Approximate values from a learned model for real and hypothetical materials (not calculations)

- CuPt6Sc [P4/mmm, #123]: ML-r2SCAN plasma frequency 5.20 eV
- SnNi9Si2 [P4/mmm, #123]: ML-r2SCAN plasma frequency 2.00 eV
- Rh3GaInNbMg2 [P-4m2, #115]: ML-r2SCAN plasma frequency 2.18 eV
- Ba4Sn5Mn2 [P2/m]: ML-r2SCAN plasma frequency 1.98 eV
- Cs3Am3Sc2Te9 [Cc]: ML-r2SCAN+rVV10 plasma frequency 0.69 eV
- Sc3Te2Se [I4/mmm, #139]: ML-r2SCAN+rVV10 plasma frequency 3.82 eV
- Ni12V2Mn2S7 [P4/mmm, #123]: ML-r2SCAN plasma frequency 1.96 eV
- AgPtNb [Imma, #74]: ML-r2SCAN plasma frequency 5.06 eV
- La2SrSi6 [P6/mmm, #191]: ML-r2SCAN plasma frequency 5.24 eV
- Ir2YCaGe4 [Immm, #71]: ML-r2SCAN plasma frequency 3.31 eV
- CaZrS [P-6m2, #187]: ML-r2SCAN plasma frequency 1.60 eV
- Ag2Mg6Sr [P4/mmm, #123]: ML-r2SCAN plasma frequency 6.32 eV
- Pd3V [I4/mmm, #139]: ML-r2SCAN plasma frequency 3.61 eV
- magnesium silver antimonide (MgAgSb) [F-43m, #216]: ML-r2SCAN plasma frequency 2.46 eV
- MgMn2Co4Ge [P4/mmm]: ML-r2SCAN plasma frequency 3.07 eV
- Pd4La2GeSi3 [P-4m2, #115]: ML-r2SCAN plasma frequency 4.63 eV
- Ta2NbMo3 [P4/mmm]: ML-r2SCAN plasma frequency 7.62 eV
- Be3Ba2Sb2P5 [P3m1, #156]: ML-r2SCAN+rVV10 plasma frequency 3.10 eV
- NbTi3C3 [Cmcm, #63]: ML-r2SCAN, from the Fermi surface mean plasma frequency 3.03 eV
- Zn3Zr2Sc [P4/mmm, #123]: ML-r2SCAN plasma frequency 2.84 eV
- Mo15Ge19 [R-3c, #167]: ML-r2SCAN plasma frequency 1.75 eV
- Pt2IrSc4 [R3m, #160]: ML-r2SCAN plasma frequency 2.96 eV
- Cu2LiP [P63/mmc, #194]: ML-r2SCAN plasma frequency 3.94 eV
- Sr15MnIn6Bi4 [P1]: ML-r2SCAN plasma frequency 1.04 eV